{"compound": "orthorhombic MgZnVO(PO4)2", "space_group": "Pnma", "method": "ML-HSE06", "estimated smallest valence-to-conduction band separation at the same k-point [eV]": 3.83}
{"compound": "Y2(WO4)3", "space_group": "R-3c", "method": "ML-r²SCAN", "estimated smallest valence-to-conduction band separation at the same k-point [eV]": 5.24}
{"compound": "monoclinic Sr2SnS4", "space_group": "P21/m", "method": "ML-r²SCAN", "estimated smallest valence-to-conduction band separation at the same k-point [eV]": 2.40}
{"compound": "rhombohedral Ca7SBr12", "space_group": "R-3", "method": "ML-r2SCAN+rVV10", "estimated smallest valence-to-conduction band separation at the same k-point [eV]": 4.82}
{"compound": "BiF3", "space_group": "Pnma", "method": "ML-HSE06", "estimated smallest valence-to-conduction band separation at the same k-point [eV]": 6.42}
{"compound": "triclinic CaSrBiSbO6", "space_group": "P-1", "method": "ML-HSE06", "estimated smallest valence-to-conduction band separation at the same k-point [eV]": 3.96}
{"compound": "tetragonal cerous phosphate (CePO4)", "space_group": "I41/amd", "method": "ML-r2SCAN+U", "estimated smallest valence-to-conduction band separation at the same k-point [eV]": 1.99}
{"compound": "orthorhombic CaYNbAgF11", "space_group": "Immm", "method": "ML-r²SCAN", "estimated smallest valence-to-conduction band separation at the same k-point [eV]": 2.56}